Learned estimates of DFT results (not first-principles results):

crystal, symmetry, theory, bulk modulus [GPa]
AlNi2Ga3, Cmmm, ML-r²SCAN, 130